Values estimated by a neural network for real and hypothetical materials (not first-principles results)

F-43m GaP(110) on Pn-3m Ag2O(110) | ML-r²SCAN+rVV10 with HSE06 band edges | valence-band offset (GaP minus Ag2O) 0.3 eV
Fm-3m Na2O(110) on P3221 SiO2(01-11) | ML-r²SCAN+rVV10 with HSE06 band edges | valence-band offset (Na2O minus SiO2) 3.3 eV
P212121 Ag2GeO3(001) on Fd-3m La2Zr2O7(110) | ML-r²SCAN+rVV10 with HSE06 band edges | valence-band offset (Ag2GeO3 minus La2Zr2O7) 1.1 eV
Ba2Si(100) (Pnma)/SiO2(101) (I-42d), lattice match 3 | ML-r²SCAN+rVV10 with HSE06 band edges | valence-band offset (Ba2Si minus SiO2) 6.0 eV
P63/m LaBr3(10-10) on Fm-3m ZrO2(111), fit 2 | ML-r²SCAN+rVV10 with HSE06 band edges | valence-band offset (LaBr3 minus ZrO2) 0.2 eV
MgGeAs2(001) (I-42d)/CuBSe2(110) (I-42d) | ML-r²SCAN+rVV10 with HSE06 band edges | valence-band offset (MgGeAs2 minus CuBSe2) 0.2 eV
Cu2CdSnTe4(101) (I-42m)/Mg3NF3(100) (Pm-3m) | ML-r²SCAN+rVV10 with HSE06 band edges | valence-band offset (Cu2CdSnTe4 minus Mg3NF3) 2.3 eV
Si3N4(0001) (P63/m)/InSe(0001) (P-6m2) | ML-r²SCAN+rVV10 with HSE06 band edges | valence-band offset (Si3N4 minus InSe) 0.0 eV
Fm-3m LiCl(100) on C2/m Ga4GeO8(20-1) | ML-r²SCAN+rVV10 with HSE06 band edges | valence-band offset (LiCl minus Ga4GeO8) 1.9 eV
GaBO3(10-11) (R-3c)/SiSe2(010) (Ibam) | ML-r²SCAN+rVV10 with HSE06 band edges | valence-band offset (GaBO3 minus SiSe2) -2.5 eV
ZnS(110) (F-43m)/RbPrSe2(10-14) (R-3m), lattice match 2 | ML-r²SCAN+rVV10 with HSE06 band edges (remark: 4f levels left out) | valence-band offset (ZnS minus RbPrSe2) -0.7 eV
AgBr(110) (Fm-3m)/SrCN2(01-12) (R-3m) | ML-r²SCAN+rVV10 with HSE06 band edges | valence-band offset (AgBr minus SrCN2) 0.2 eV